Source of all values: a machine-learned model estimating the named method's output, not calculations or measurements. Some random noise has been added.

For reference, the ML-r2SCAN meta-GGA interface segregation energy (referenced to the dopant inside the semiconductor, negative if the best interface site attracts it) for an interstitial S atom at the boundary between Ge(110) and a film of LaCu2 (remark: an idealized interface) is -3.9 eV.
In the case of Ga on a host lattice site at the interface between ScNi2Ga and Si(110) (remark: an idealized interface), the energy of segregation (dopant at the optimal interface site minus dopant in the semiconductor) from ML-r2SCAN meta-GGA is about -1.0 eV.
The bulk-to-interface segregation energy that ML-r2SCAN meta-GGA assigns to interstitial Ta at the Si(001) face beneath a layer of a-Y0.8Al0.2O1.5 (remark: an idealized interface; a learned potential made the glass) is -1.0 eV.
When a single Pt interstitial at the Mo3Si (A15)/SiGe(110) interface (remark: an idealized interface) is treated with ML-r2SCAN meta-GGA, the interface segregation energy (lowest-energy interface site minus semiconductor bulk site) is -2.5 eV.
For substitutional B sitting between the Ca5Ge3 (relaxed from COD 1525750) film and the Si(110) surface (remark: an idealized interface), the dopant segregation energy (best interface site relative to the semiconductor interior, negative if the interface is preferred) expected from ML-r2SCAN meta-GGA is -0.5 eV.
